Values estimated by a neural network (not first-principles results)

crystal, symmetry, theory, result
Mg2MoPd, Cmmm, ML-DFT-r2SCAN, largest magnetic moment from the spin density integrated over an atomic sphere 0.57 μ_B
GaMgSn, P6_3/mmc, ML-DFT-r2SCAN, σ_abs/V for a small spherical nanoparticle in water at λ = 700–1350 nm 2.02 μm²/μm³
Sc2RhAl2, C2/m, ML-DFT-r2SCAN, P-wave velocity V_P 5.64 km/s
O8SrTa2Zr, P-3m1, ML-DFT-r2SCAN, energy separation between the two lowest conduction bands 0.17 eV